ML-r2SCAN+rVV10 predicts that CuAgAs2S4 (space group Fmm2, no. 42) has an E$_f$ of -0.14 eV per atom.